Al₀.₂₅Ga₀.₇₅As₀.₆₂₅P₀.₃₇₅/GaP interface, pseudomorphic on InP(001)
functional: ML-HSE06 + SOC
remark: this method failed a lab check
valence band discontinuity ΔEv (positive if higher in Al₀.₂₅Ga₀.₇₅As₀.₆₂₅P₀.₃₇₅): 0.01 eV

Ga₀.₂₅Al₀.₇₅P/Al₀.₄₃₇₅Ga₀.₅₆₂₅As₀.₁₈₇₅P₀.₈₁₂₅ interface, pseudomorphic on AlP(001)
functional: ML-HSE06 + SOC
remark: this method failed a lab check
valence band discontinuity ΔEv (positive if higher in Al₀.₇₅Ga₀.₂₅P): -0.34 eV

In₀.₁₈₇₅Ga₀.₈₁₂₅As₀.₆₈₇₅Sb₀.₃₁₂₅/AlSb₀.₅₆₂₅P₀.₄₃₇₅ interface, pseudomorphic on GaAs(001)
functional: ML-HSE06 + SOC
remark: this method failed a lab check
valence band discontinuity ΔEv (positive if higher in In₀.₁₈₇₅Ga₀.₈₁₂₅As₀.₆₈₇₅Sb₀.₃₁₂₅): 0.40 eV

GaSb₀.₉₃₇₅As₀.₀₆₂₅/Al₀.₅₆₂₅Ga₀.₄₃₇₅As₀.₆₈₇₅P₀.₃₁₂₅ interface, pseudomorphic on In₀.₃₇₅Al₀.₆₂₅As(001)
functional: ML-HSE06 + SOC
remark: this method failed a lab check
valence band discontinuity ΔEv (positive if higher in GaAs₀.₀₆₂₅Sb₀.₉₃₇₅): 1.15 eV

AlP/In0.4375Ga0.5625As0.4375P0.5625 on InP(001)
functional: ML-HSE06 + SOC
remark: this method failed a lab check
valence band discontinuity ΔEv (positive if higher in AlP): -0.49 eV

Cd₀.₆₈₇₅Zn₀.₃₁₂₅S/In₀.₁₈₇₅Al₀.₇₅Ga₀.₀₆₂₅As₀.₅₆₂₅P₀.₄₃₇₅ interface, pseudomorphic on Ge(110)
functional: ML-HSE06 + SOC
remark: this method failed a lab check
valence band discontinuity ΔEv (positive if higher in Zn₀.₃₁₂₅Cd₀.₆₈₇₅S): -0.99 eV

Ga₀.₇₅In₀.₂₅Sb/In₀.₀₆₂₅Al₀.₀₆₂₅Ga₀.₈₇₅Sb interface, pseudomorphic on GaSb(001)
functional: ML-HSE06 + SOC
remark: this method failed a lab check
valence band discontinuity ΔEv (positive if higher in In₀.₂₅Ga₀.₇₅Sb): 0.09 eV

GaP₀.₄₃₇₅As₀.₅₆₂₅/Sn₀.₀₉₃₇₅Si₀.₉₀₆₂₅ interface, pseudomorphic on Si₀.₈₇₅Sn₀.₁₂₅(001)
functional: ML-HSE06 + SOC
remark: this method failed a lab check
valence band discontinuity ΔEv (positive if higher in GaAs₀.₅₆₂₅P₀.₄₃₇₅): -0.09 eV

Si₀.₄₆₈₇₅Ge₀.₄₆₈₇₅Sn₀.₀₆₂₅/AlP₀.₁₂₅As₀.₈₇₅ interface, pseudomorphic on Ge(001)
functional: ML-HSE06 + SOC
remark: this method failed a lab check
valence band discontinuity ΔEv (positive if higher in Si₀.₄₆₈₇₅Ge₀.₄₆₈₇₅Sn₀.₀₆₂₅): 0.91 eV

In₀.₇₅Ga₀.₂₅As₀.₈₁₂₅Sb₀.₁₈₇₅/GaSb interface, pseudomorphic on InP(001)
functional: ML-HSE06 + SOC
remark: this method failed a lab check
valence band discontinuity ΔEv (positive if higher in In₀.₇₅Ga₀.₂₅As₀.₈₁₂₅Sb₀.₁₈₇₅): -0.51 eV

In0.375Ga0.625As0.8125Sb0.1875/Al0.625Ga0.375As on GaSb(001)
functional: ML-HSE06 + SOC
remark: this method failed a lab check
valence band discontinuity ΔEv (positive if higher in In₀.₃₇₅Ga₀.₆₂₅As₀.₈₁₂₅Sb₀.₁₈₇₅): 0.29 eV

Ga₀.₇₅In₀.₂₅As/Ge₀.₉₃₇₅Si₀.₀₆₂₅ interface, pseudomorphic on Si(001)
functional: ML-HSE06 + SOC
remark: this method failed a lab check
valence band discontinuity ΔEv (positive if higher in In₀.₂₅Ga₀.₇₅As): -0.41 eV

GaAs/GaP interface, pseudomorphic on In₀.₃₁₂₅Al₀.₆₈₇₅P(001)
functional: ML-HSE06 + SOC
remark: this method failed a lab check
valence band discontinuity ΔEv (positive if higher in GaAs): 0.40 eV

Si0.34375Ge0.65625/Si0.5625Ge0.4375 on GaAs(110)
functional: ML-HSE06 + SOC
remark: this method failed a lab check
valence band discontinuity ΔEv (positive if higher in Si₀.₃₄₃₇₅Ge₀.₆₅₆₂₅): 0.13 eV

GaP/AlSb interface, pseudomorphic on Cd₀.₃₇₅Mg₀.₆₂₅Se(110)
functional: ML-HSE06 + SOC
remark: this method failed a lab check
valence band discontinuity ΔEv (positive if higher in GaP): -0.43 eV

GaP₀.₅As₀.₅/AlAs interface, pseudomorphic on InP(001)
functional: ML-HSE06 + SOC
remark: this method failed a lab check
valence band discontinuity ΔEv (positive if higher in GaAs₀.₅P₀.₅): 0.48 eV

Al₀.₉₃₇₅In₀.₀₆₂₅P/Al₀.₂₅Ga₀.₇₅As₀.₅P₀.₅ interface, pseudomorphic on Si(001)
functional: ML-HSE06 + SOC
remark: this method failed a lab check
valence band discontinuity ΔEv (positive if higher in In₀.₀₆₂₅Al₀.₉₃₇₅P): -0.70 eV

In0.125Al0.6875Ga0.1875N/AlN on ZnO(0001)
functional: ML-HSE06 + SOC
remark: this method failed a lab check
valence band discontinuity ΔEv (positive if higher in In₀.₁₂₅Al₀.₆₈₇₅Ga₀.₁₈₇₅N): 0.11 eV

Sn₀.₀₆₂₅Ge₀.₉₃₇₅/Ge₀.₂₁₈₇₅Si₀.₇₈₁₂₅ interface, pseudomorphic on Ge(110)
functional: ML-HSE06 + SOC
remark: this method failed a lab check
valence band discontinuity ΔEv (positive if higher in Ge₀.₉₃₇₅Sn₀.₀₆₂₅): 0.60 eV

Ga₀.₂₅In₀.₇₅As/Hg₀.₃₁₂₅Cd₀.₀₆₂₅Mg₀.₆₂₅S₀.₃₁₂₅Se₀.₆₈₇₅ interface, pseudomorphic on InP(001)
functional: ML-HSE06 + SOC
remark: this method failed a lab check
valence band discontinuity ΔEv (positive if higher in In₀.₇₅Ga₀.₂₅As): 1.18 eV

MgS/Ge₀.₉₆₈₇₅Si₀.₀₃₁₂₅ interface, pseudomorphic on ZnSe(001)
functional: ML-HSE06 + SOC
remark: this method failed a lab check
valence band discontinuity ΔEv (positive if higher in MgS): -2.49 eV

In0.75Ga0.25As/AlAs0.25Sb0.75 on InP(001)
functional: ML-HSE06 + SOC
remark: this method failed a lab check
valence band discontinuity ΔEv (positive if higher in In₀.₇₅Ga₀.₂₅As): -0.19 eV

InP₀.₃₇₅As₀.₆₂₅/Cd₀.₆₂₅Zn₀.₃₇₅Se interface, pseudomorphic on InP(001)
functional: ML-HSE06 + SOC
remark: this method failed a lab check
valence band discontinuity ΔEv (positive if higher in InAs₀.₆₂₅P₀.₃₇₅): 0.74 eV

GaSb/In₀.₈₇₅Ga₀.₁₂₅As₀.₆₈₇₅Sb₀.₃₁₂₅ interface, pseudomorphic on GaSb(110)
functional: ML-HSE06 + SOC
remark: this method failed a lab check
valence band discontinuity ΔEv (positive if higher in GaSb): 0.28 eV

Ga₀.₁₂₅In₀.₈₇₅P/Al₀.₅In₀.₅As interface, pseudomorphic on GaAs(110)
functional: ML-HSE06 + SOC
remark: this method failed a lab check
valence band discontinuity ΔEv (positive if higher in In₀.₈₇₅Ga₀.₁₂₅P): -0.23 eV

Ga₀.₃₇₅In₀.₆₂₅As/In₀.₀₆₂₅Ga₀.₉₃₇₅As₀.₂₅Sb₀.₇₅ interface, pseudomorphic on In₀.₇₅Ga₀.₂₅Sb(001)
functional: ML-HSE06 + SOC
remark: this method failed a lab check
valence band discontinuity ΔEv (positive if higher in In₀.₆₂₅Ga₀.₃₇₅As): -0.28 eV

In0.125Ga0.875As0.1875Sb0.8125/In0.75Al0.25As0.5P0.5 on InAs(001)
functional: ML-HSE06 + SOC
remark: this method failed a lab check
valence band discontinuity ΔEv (positive if higher in In₀.₁₂₅Ga₀.₈₇₅As₀.₁₈₇₅Sb₀.₈₁₂₅): 0.70 eV

Mg₀.₀₆₂₅Cd₀.₉₃₇₅S/In₀.₁₈₇₅Al₀.₆₂₅Ga₀.₁₈₇₅Sb interface, pseudomorphic on In₀.₁₈₇₅Ga₀.₈₁₂₅P(001)
functional: ML-HSE06 + SOC
remark: this method failed a lab check
valence band discontinuity ΔEv (positive if higher in Cd₀.₉₃₇₅Mg₀.₀₆₂₅S): -2.29 eV

CdSe/CdSe₀.₈₁₂₅S₀.₁₈₇₅ interface, pseudomorphic on ZnTe(001)
functional: ML-HSE06 + SOC
remark: this method failed a lab check
valence band discontinuity ΔEv (positive if higher in CdSe): 0.07 eV

In₀.₄₃₇₅Al₀.₃₇₅Ga₀.₁₈₇₅As/Al₀.₈₇₅In₀.₁₂₅P interface, pseudomorphic on GaAs₀.₅₆₂₅P₀.₄₃₇₅(001)
functional: ML-HSE06 + SOC
remark: this method failed a lab check
valence band discontinuity ΔEv (positive if higher in In₀.₄₃₇₅Al₀.₃₇₅Ga₀.₁₈₇₅As): 1.00 eV

In0.3125Ga0.6875Sb/In0.8125Al0.1875As0.6875Sb0.3125 on InAs(001)
functional: ML-HSE06 + SOC
remark: this method failed a lab check
valence band discontinuity ΔEv (positive if higher in In₀.₃₁₂₅Ga₀.₆₈₇₅Sb): 0.50 eV

Cd₀.₃₇₅Mg₀.₆₂₅S₀.₉₃₇₅Te₀.₀₆₂₅/Si interface, pseudomorphic on GaAs(001)
functional: ML-HSE06 + SOC
remark: this method failed a lab check
valence band discontinuity ΔEv (positive if higher in Cd₀.₃₇₅Mg₀.₆₂₅S₀.₉₃₇₅Te₀.₀₆₂₅): -1.36 eV